crystal; space group; case; functional; remark; transition level above valence band (+1/0) [eV]
scandium fluoride; P6₃/m, no. 176; Zr_Sc center; ML-HSE06 hybrid DFT; further charges may be stable; 8.08
arsenic(III) sulfide; P2₁/c, no. 14; N_S center; ML-r2SCAN+rVV10 with HSE06 band edges; further charges may be stable; 0.48
boron trioxide; Ia-3, no. 206; Bᵢ center; ML-HSE06 hybrid DFT; further charges may be stable; 4.79
C₃₂H₂₈F₆N₈O₄Zn; P-1, no. 2; Ge_F center; ML-r2SCAN+rVV10 with HSE06 band edges; further charges may be stable; 1.83
K5Mo4AsO16; P-1; Cl on O's site; ML-HSE06 hybrid DFT; further charges may be stable; 2.84
cubic perovskite praseodymium aluminate; -; Oᵢ center; ML-HSE06 hybrid DFT; "further charges may be stable; 4f levels left out"; 0.38
HfO2; Pbca; Lu on Hf's site; ML-r2SCAN with HSE06 band edges; further charges may be stable; 0.53
MgZnSe2; Cm; Fe on Mg's site; ML-DD-RSH-CAM; further charges may be stable; 1.25
BaZnO2; P3121; Nd on Zn's site; ML-r2SCAN with HSE06 band edges; "further charges may be stable; 4f levels left out"; 3.82
pucherite (BVO); -; Liᵢ center; ML-HSE06 hybrid DFT; further charges may be stable; 2.81
BiV₂O₆; P2₁/m, no. 11; Te_Bi center; ML-HSE06 hybrid DFT; further charges may be stable; 1.50
Cs₂Cu₂SeS; Amm2, no. 38; Cu_Cs center; ML-r2SCAN+rVV10 with HSE06 band edges; further charges may be stable; 0.17
K3Al2As3; P21/m; Co on Al's site; ML-HSE06 hybrid DFT; further charges may be stable; 0.01
Ba(N3)2; P21/m; Si on N's site; ML-HSE06 hybrid DFT; further charges may be stable; 1.98
Sr₄As₂O; I4/mmm, no. 139; Cr_As center; ML-r2SCAN+rVV10 with HSE06 band edges; further charges may be stable; 0.76
CuHg2AlSe4; I-4; interstitial H; ML-r2SCAN+rVV10 with HSE06 band edges; further charges may be stable; 0.85
BaMgAsF; P4/nmm, no. 129; F_As center; ML-DD-RSH-CAM; further charges may be stable; 1.71
zinc selenide; P6₃mc, no. 186; Znᵢ center; ML-DD-RSH-CAM; further charges may be stable; 2.41
BaAgTeF; P4/nmm, no. 129; Ag-site vanadium; ML-HSE06 hybrid DFT; further charges may be stable; 1.34
CuMgVO4; Cmcm; Sc on Mg's site; ML-DD-RSH-CAM; further charges may be stable; 2.08
In₃AlN₄; Cm, no. 8; Sn_In center; ML-r2SCAN with HSE06 band edges; further charges may be stable; 1.38
Li₈Sb₂O₉; P-1, no. 2; N_O center; ML-r2SCAN with HSE06 band edges; further charges may be stable; 1.10
BaFe₂S₄; I422, no. 97; Feᵢ center; ML-r2SCAN+rVV10 with HSE06 band edges; further charges may be stable; 2.00
Ca₄Al₂Si₂O₁₁; C2, no. 5; P_Si center; ML-r2SCAN with HSE06 band edges; further charges may be stable; 5.09
Ba₂ZnSb₂; Ibam, no. 72; Cr_Zn center; ML-HSE06 hybrid DFT; further charges may be stable; 0.06
CdZn3S4; P-43m; Mn on Zn's site; ML-HSE06 hybrid DFT; further charges may be stable; 0.01
zinc silicon nitride; Pna2₁, no. 33; V_N center; ML-r2SCAN with HSE06 band edges; further charges may be stable; 3.65
KHfS₂F; P2₁/m, no. 11; V_F center; ML-r2SCAN with HSE06 band edges; further charges may be stable; 2.70
clinosafflorite (cobalt diarsenide); -; Se_As center; ML-r2SCAN with HSE06 band edges; further charges may be stable; 0.40
PbSnO3; R-3; interstitial Pb; ML-HSE06 hybrid DFT; further charges may be stable; 2.44
MgS₂O₅; Pbcn, no. 60; Hᵢ center; ML-HSE06 hybrid DFT; further charges may be stable; 2.69
Sr(AsCl₆)₂; P1, no. 1; Mo_As center; ML-HSE06 hybrid DFT; further charges may be stable; 1.20